Q: What does ML-DFT (r2SCAN) give for Al8Fe3Co3 (I4/mmm)?
A: The bulk modulus B is 142 GPa.

Q: What does ML-DFT (r2SCAN) give for Ta2NbLu3O12 (I4_1/amd)?
A: The ΔE_f is -3.43 eV/atom.

Task: estimate the ML-r²SCAN+rVV10 with HSE06 band edges result for Y2O3(110) on top of tetragonal ZrO2(001).
Answer: valence-band offset (Y2O3 minus ZrO2) 0.49 eV

Q: What does ML-DFT (r2SCAN) give for Ca12In4PN (P4_2nm) (remark: without LO-TO splitting)?
A: The top zone-centre optical mode is 346 cm-1.